Machine-learning estimates, not calculations

Within estimated r²SCAN+rVV10, a fcc Cu(111)/tetragonal Nb3Si2(100) junction is found to have a work of separation per unit area of 3.29 J/m^2.